Estimated by a model fitted to DFT

estimated HSE06 predicts that a single Mo atom replacing Ga as a nearest neighbour of one P atom in place of a host Ga atom in beta-Ga2O3 in C2/m has a binding energy (positive if they attract) (Fermi level at the host's own trapped hole's level) of -1.65 eV.

ML-predicted hybrid DFT (HSE06) gives the complex formed by a Se substitutional and a vanadium interstitial defect in Si an E$_{bind}$ for neutral pair from neutral constituents (energy released on pairing) of 1.23 eV.

estimated HSE06 predicts that a complex of Fe at a Ga site and a Na interstitial in wurtzite GaN has a binding energy at E_F = the valence band's top of 0.07 eV.

ML-HSE06 predicts that W in place of one Hf atom beside C in place of one Hf atom in baddeleyite-type HfO2 has a defect-pair binding energy for C_Hf(-2) + W_Hf(-1) → C_Hf–W_Hf(-3) of 0.67 eV.

surrogate HSE06 predicts that an interstitial C atom as a nearest neighbour of Ta at a site normally held by Ge in rutile GeO2 has a binding energy of the +1 complex of 0.63 eV.

estimated HSE06 predicts that a nearest-neighbor pair of a Cr interstitial and a vacancy on the Zr site in monoclinic ZrO2 has a binding energy (positive if they attract) (v_Zr(0) + Cr_i(+2) → v_Zr–Cr_i(+2)) of 3.2 eV.

ML-HSE06 gives Sc on In's site next to Si on In's site in bixbyite In2O3 a stabilization energy of the pair in Sc_In(+1) + Si_In(+1) → Sc_In–Si_In(+2) of 0.34 eV.

ML-estimated HSE06 predicts that an Ag atom occupying a Hf site next to a Be atom occupying a Zr site in HfZrO4 in Pc (an ordered alloy) has a complex binding energy for total charge 0 of 1.58 eV.

estimated HSE06 predicts that a nearest-neighbor pair of a Li_i interstitial and a Cl atom occupying a Ge site in germanium has an energy gain upon Cl_Ge(0) + Li_i(+1) → Cl_Ge–Li_i(+1) of 0.65 eV.

surrogate HSE06 predicts that Fe substituting for In next to a Sb_Ga substitution in InGaZnO4 in P2/m (an ordered alloy) has a binding energy at E_F = the valence band's top of -0.31 eV.

ML-predicted HSE06 gives H at an interstitial site paired with a single N atom replacing Si at nearest-neighbour distance in 3C-SiC in F-43m a pair binding energy at total charge +2 of 0.79 eV.

ML-predicted HSE06 predicts that substitutional aluminum on the zinc sublattice next to a C_i interstitial in wurtzite ZnO in P63mc has a binding energy of the pair in charge state +3 of -1.2 eV.

estimated HSE06 predicts that Si occupying one O site adjacent to Nb at a site normally held by Al in θ-Al2O3 has a binding energy (attraction positive) for Nb_Al(0) + Si_O(-2) → Nb_Al–Si_O(-2) of 1.27 eV.